Formula, Symmetry, System, Method, Result
MgCd₃Te₄ (magnesium cadmium telluride), I-42m, temperature: 300, ML-r2SCAN+rVV10, mean lattice thermal conductivity with one isotope of each element at 300 K by the Boltzmann equation in r2SCAN 4.1 W/(m K)
NdNaI₃ (neodymium sodium iodide), C2/m, -, ML-r2SCAN+rVV10, mean lattice thermal conductivity with one isotope of each element at 300 K by the Boltzmann equation in r2SCAN 0.78 W/(m K)
MgTiPt₂Bi₂ intermetallic, I-42d, at 300 K, ML-r2SCAN, isotopically pure lattice thermal conductivity 5.6 W/(m K)
CrSnVO₆ (chromium tin vanadium oxide), P4₂nm, at 300 K, ML-r2SCAN+U, isotopically pure lattice thermal conductivity 8.4 W/(m K)
NaZn₂GaO₄ (sodium zinc gallium oxide), R3m, at 300 K, ML-r2SCAN, isotopically pure lattice thermal conductivity 14.0 W/(m K)
Ga₂InTe₃ (gallium indium telluride), C2/m, -, ML-r2SCAN+rVV10, mean lattice thermal conductivity with one isotope of each element at 300 K by the Boltzmann equation in r2SCAN 3.6 W/(m K)
Nb3Sb2Te5, Pm-3m, -, ML-r2SCAN+rVV10, mean lattice thermal conductivity with one isotope of each element at 300 K by the Boltzmann equation in r2SCAN 10.9 W/(m K)
Li₄H₂O₃, Pnma, -, ML-r2SCAN, mean lattice thermal conductivity with one isotope of each element at 300 K by the Boltzmann equation in r2SCAN 3.7 W/(m K)
Tl₂AsPRu₂O₈, C2/m, at 300 K, ML-r2SCAN, isotopically pure lattice thermal conductivity 1.57 W/(m K)
RuInGa₂ intermetallic, Pmn2₁, at 300 K, ML-r2SCAN+rVV10, isotopically pure lattice thermal conductivity 3.9 W/(m K)
Cu2Al2O5, P2/m, -, ML-r2SCAN, mean lattice thermal conductivity with one isotope of each element at 300 K by the Boltzmann equation in r2SCAN 13.7 W/(m K)
double perovskite Sr₂YNbO₆, -, at 300 K, ML-r2SCAN, isotopically pure lattice thermal conductivity 2.86 W/(m K)